# Machine-learning estimates for known or invented materials

ML-DFT (r2SCAN) gives Nb2O8PbTi (space group P2) a static dielectric constant of 58.2.
ML-DFT (r2SCAN) predicts that the (011) surface plane of O3SiSn (space group P-1) (from the bulk band edges) has an ionization potential of 5.78 eV.
ML-DFT (r2SCAN) predicts that SbTi8 (space group I4/mmm) has a formation energy of -0.14 eV/atom.
ML-DFT (r2SCAN) gives a Cr3Ru gate electrode on a-ZrO2 (remark: a learned potential made the glass; this method failed a lab check) an effective work function of 4.17 eV.
ML-DFT (r2SCAN) predicts that Ti5Sb (space group P-62m) has a resistivity at 300 K of 90 μΩ cm.
ML-hybrid DFT (HSE06) gives NaNiO4P (space group P-1) an electronic permittivity of 2.79.
ML-r2SCAN+rVV10 predicts that Sr3Pt2 (space group R-3) has a formation energy of -0.79 eV/atom.
ML-DFT (r2SCAN) gives the Fe–Ca antisite pair in CaFe6Ge12La3Sr2 (space group Cmmm) (charge: 0) an energy to exchange two nearby atoms of 2.62 eV.
ML-r2SCAN+rVV10 predicts that the (010) surface of AuInGeSe3 (space group Cmcm) (from the bulk band edges) has an ionization potential of 5.17 eV.
ML-DFT (r2SCAN) predicts that Rb4La3Cl5F18 (space group P321) has a shear modulus of 9.6 GPa.
ML-r2SCAN+rVV10 predicts that hexagonal molybdenum disulfide (0001)/trigonal BaMg2Bi2(0001) (remark: this method failed a lab check) has a work of separation of 0.41 J/m².
ML-DFT (LDA) predicts that the (010) surface of Be3WN4 (space group Pmn21) has a surface energy of 1.17 J/m2.
ML-r2SCAN+D3 predicts that a-Ge0.2As0.07Te0.12Se0.07S0.54 (remark: a learned potential made the glass) has a formation energy of -0.15 eV/atom.
ML-r2SCAN+U gives AsCoLiO4 (space group Pnma) an electron effective mass of 0.51 m_e.
ML-DFT (r2SCAN) gives As2Ta3 (space group P4/mbm) an estimated band gap of 0.00 eV.
ML-r2SCAN+rVV10 gives a-SiLaZrOxNy (Si:La:Zr = 40:36:24, O:N = 65:35) (remark: a learned potential made the glass) a Young's modulus of 102 GPa.
ML-DFT (r2SCAN) gives a-Te0.81Al0.19O1.905 (remark: a learned potential made the glass) a static dielectric constant of 17.6.
ML-hybrid DFT (HSE06) gives Ba3NNb2O6 (space group I4/mmm) an estimated band gap of 0.00 eV.
ML-DFT (r2SCAN) predicts that Ag3Bi3LiS8Sc (space group Pnma) has an estimated band gap of 1.21 eV.
ML-r2SCAN+rVV10 predicts that a-Si–P (50 at.% Si and 50 at.% P, ρ = 1.698 g/cm³) (remark: a learned potential made the glass) has a Young's modulus of 46.2 GPa.
ML-DFT-PBEsol gives Ba9O25Pb16S14Se2Ti2Zr6 (space group Fmm2) a bulk modulus of 65 GPa.
ML-r2SCAN with hybrid band edges predicts that a-TiTbO3 deposited on 4H-SiC (remark: a learned potential made the glass; this method failed a lab check; 4f levels left out) has an electron barrier of -0.19 eV.
ML-hybrid DFT (HSE06) predicts that a-Si0.3Sb0.34Se0.36 (remark: a learned potential made the glass) has an estimated gap without tail states of 1.64 eV.
ML-hybrid DFT (HSE06) gives CaMgHf2O6 (space group R-3) an electronic permittivity of 3.45.